Surrogate-model predictions

Compound	Functional	Work of separation per unit area [J/m2]
RbH(110) [Fm3̄m]/CuGaS₂(110) [I4̄2d] interface	estimated r2SCAN+rVV10	0.61